Neural-network predictions (not calculations)

Formula	Symmetry	System	Functional	Remark	Result
lanthanum indate/lead metastannate heterojunction, (001) orientation, at the in-plane lattice constant of K0.5Ag0.5TaO3	-	-	an ML model of a dielectric-dependent hybrid + spin-orbit coupling	this method failed a lab check	conduction band step from LaInO3 to PbSnO3 -1.5 eV
PdIn6Mn2O8	No. 225	at 300 kelvin	ML-r2SCAN	-	κ_L (isotopically pure) 10 W m-1 K-1
Mg2AuGa	P4/mmm	(111) surface	ML-r2SCAN	-	vacuum work function 3.9 eV
AuSn4	No. 68	-	ML-r2SCAN	-	average linear thermal expansion coefficient at room temperature 20 10⁻⁶/K
Y3Ti22Cr2Co9Ge4	No. 1	(11-1) surface	ML-RPBE	-	E_ads of OH (RPBE) -2.1 eV
Ca5OS4	No. 119	interstitial S, at the allowed chemical potentials that minimize its formation energy	ML-r²SCAN with HSE06 band edges	further charges may be stable	defect formation energy with E_F halfway between the VBM and CBM 1.8 eV
KCaFe4As4	No. 123	(111) surface	ML-r2SCAN	-	vacuum work function 3.9 eV
silver(111) (Fm-3m) on top of magnesium aluminate (110) (Fd-3m)	-	-	ML-r²SCAN+rVV10 with HSE06 band edges	this method failed a lab check	Schottky barrier Φ_n 3.4 eV
PrV3O9	No. 11	-	ML-r2SCAN	-	optical dielectric constant 4.2
amorphous Ge34Sc34Ta17Al15 oxynitride with 27% N	-	-	an ML model of a learned potential	-	mass density (ρ) 4.8 g/cc
C9H14GdN3O10	No. 2	neutral O vacancy defect, O-rich regime	ML-r2SCAN	-	formation energy E_f 3.3 eV
ZrTa metallic glass (atomic ratio Zr:Ta = 91:9, ρ = 3.186 g/cm³)	-	-	ML-r²SCAN+rVV10	a learned potential made the glass	formation energy 0.4 eV/atom
Zn4Be6Ge3Ti7N20	No. 6	-	ML-HSE06	-	estimated energy band gap 2.2 eV
Ta3Al2C	No. 213	(221) surface	an ML model of the study of adsorption in HSE06+D4 (starting from r²SCAN's structures)	-	energy of adsorption of CO from the D4-corrected HSE06 hybrid functional -3.0 eV
NiAg	No. 166	(0001) surface	ML-r2SCAN	-	surface energy per unit area 1.0 J m⁻²
C15H12S4	No. 18	-	ML-HSE06	-	estimated energy band gap 3.1 eV
MoN2	No. 227	interstitial H atom	ML-HSE06	further charges may be stable	(1+/0) CTL above the VBM 1.1 eV
Ca2SnMoO6	No. 63	temperature: 300	ML-r2SCAN	-	isotopically pure average lattice thermal conductivity at room temperature (r2SCAN, BTE) 6 W m-1 K-1
stack with a mixed oxide of scandium (75%) and strontium (25%) between amorphous SiO2 and amorphous HfO2	-	-	ML-r2SCAN	a learned potential made the glass; this method failed a lab check; the HfO2 is largely crystalline	threshold voltage shift -0.45 V
YTaO4	C2/c	interstitial Li, in the growth that favours it most	ML-r²SCAN with HSE06 band edges	further charges may be stable	defect formation energy with E_F halfway between the VBM and CBM -0.2 eV
interface between nickel(001) and potassium tantalate (110)	-	-	ML-r²SCAN+rVV10 with HSE06 band edges	-	Schottky barrier Φ_n -0.2 eV
a-Ta16.5Ba12.9Bi6.5O64	-	-	ML-r²SCAN with HSE06's shift	a learned potential made the glass; this method failed a lab check	estimated optical band gap E_g from the Tauc plot 4.4 eV
La2CuInN	No. 11	-	ML-HSE06	-	estimated energy band gap 0.0 eV
AlP0.25As0.75/Al0.625Ga0.375As0.8125Sb0.1875 heterojunction, (001) orientation, at the in-plane lattice constant of GaAs	-	-	ML-HSE06 + spin-orbit coupling	this method failed a lab check	valence band step from Al0.625Ga0.375As0.8125Sb0.1875 to AlAs0.75P0.25 -0.7 eV